Estimates, from a fitted model

For each compound: ML-estimated elastic constant C33 [GPa]; ML-estimated thermal conductivity [W/(m K)]
ClF: 26 1.8
B10Co29Ga4Lu3: 320 10
Eu4OSb2: 80 1.3
Mg0.99Mn0.01O2H2: 49 16
Al2SSn: 90 6.6
Nb0.07Ti0.93S2: 46 4.7
YV0.95Eu0.05O4 (I4_1/amd, no. 141): 310 9
Se0.02Te0.98O2: 100 2.0
Br3F6GaSr3: 63 1.0
C33Y20: 230 6.0
O9Si2Sr2Tm2: 230 2.5
CNi2O2Sm: 260 12
B2CMn2Y: 280 12
Al5Cu2 (P6_3/mmc, no. 194): 200 90
VCuO2: 440 5.0
Na7O7Tc: 90 2.6